Learned estimates of DFT results for real and hypothetical materials (not simulated directly)

Within ML-r2SCAN, a (1 1 0)-oriented surface of intermetallic Th2Zr2Ir [I4/mmm] is found to have a vacuum work function of 3.4 eV.
an YZn12/3C-SiC(100) Schottky contact was studied in ML-r2SCAN with HSE06 band edges (remark: this method failed a lab check), where its Schottky barrier Φn equals 0.5 eV.
A neutral Sc vacancy in Sb3ScS6 [R-3] (Sc-rich) was studied in ML-r2SCAN+rVV10, where its formation energy E_f equals 7.1 eV.
Within ML-r2SCAN+rVV10, amorphous Zr31La30Sr21Y18 oxynitride with 47% N (remark: a learned potential made the glass) is found to have an E of 81 GPa.